glassy Ta₀.₄₁La₀.₃₁Si₀.₂₈O₁.₀₂₅N₀.₆₈₃
functional: an ML model of a learned potential
mass per unit volume: 6.09 g/cc

La₃Ru₂Ga₇ in Cmmm
functional: ML-r2SCAN meta-GGA
plasma energy ħω_p: 2.82 eV

ordered HoTlTe₀.₅S₁.₅ in R3̄m
functional: ML-r²SCAN+rVV10
incompressibility: 48.2 GPa

RuSn₂ in Cmce
functional: ML-HSE06 hybrid DFT
predicted bandgap: 0.00 eV

EuCdPb in P6₃mc, (101̄0) surface plane
functional: an ML model of the study of adsorption in HSE06 (starting from r²SCAN's structures)
E_ads(H) from HSE06: -0.24 eV

ordered ZnTe₀.₅Se₀.₂₅S₀.₂₅ in P4̄m2
functional: ML-r2SCAN meta-GGA
αV/3 at 300 K: 8.4 ppm/K

Mg2SnSe3 in Immm, (001) surface, from the bulk band edges
functional: ML-HSE06 hybrid DFT
valence band maximum below the vacuum level: 4.33 eV

TlY3Se2I6 in R-3m, (0001) surface
functional: ML-r²SCAN+rVV10
valence band maximum below the vacuum level: 5.87 eV

Ba2Sc3RuSn2 in P4/mmm
functional: ML-r2SCAN meta-GGA
ΔHf: -0.62 eV/atom

CaSeO3·2H2O in P21/c
functional: ML-r2SCAN meta-GGA
remark: without LO-TO splitting
ω_max(Γ): 3653 cm-1

amorphous Si45Al33Ba13N9 oxide
functional: ML-r²SCAN with HSE06's shift
remark: a learned potential made the glass; this method failed a lab check
predicted Tauc optical gap: 6.08 eV

ZrTa₂S₄ in C2/m
functional: ML-r2SCAN meta-GGA
incompressibility: 108 GPa

CsCuRhCl₆ in C2
functional: ML-r²SCAN+rVV10
effective mass of electrons: 23.5 mₑ

c-BN(001) with a Mg₂Cu overlayer
functional: ML-r²SCAN with HSE06 band edges
remark: this method failed a lab check
n-type Schottky barrier height: 2.98 eV

MnMo in Imma, (011) surface
functional: ML-r2SCAN meta-GGA
workfunction: 3.89 eV

CaMgCdTe₃ in Cc, (131̄) surface plane
functional: ML-r²SCAN+rVV10
valence band maximum below the vacuum level: 5.73 eV

HfSiS/monolayer GaSe contact
functional: ML-r²SCAN+rVV10
unrelaxed W_sep: 0.27 J m⁻²

BaGaF₅ in P2₁2₁2₁, (001) surface plane
functional: ML-r2SCAN meta-GGA
valence band maximum below the vacuum level: 7.89 eV

Ga16As15N in I-43m, neutral N vacancy, N-rich
functional: ML-r2SCAN meta-GGA
defect formation energy: 2.18 eV

Lu₂TaZn₂ in I4/mmm
functional: ML-r2SCAN meta-GGA
plasma energy ħω_p: 4.22 eV

Rb₂Li₄O₃ in I4/mmm
functional: ML-HSE06 hybrid DFT
high-frequency dielectric constant: 2.86

ordered Cs₁.₅K₀.₅NpTe₃ in C2/m, Va_Te
functional: ML-HSE06 hybrid DFT
remark: further charges may be stable
(1+/0) donor level above the valence band: 1.28 eV

amorphous In62Ga28Ge10 oxide
functional: ML-r²SCAN+rVV10
remark: a learned potential made the glass
density (d): 6.24 g/cc

Ba4Ir3ZrO12 in P-1, neutral Ba vacancy, Ba-rich
functional: ML-r2SCAN meta-GGA
defect formation energy: 6.68 eV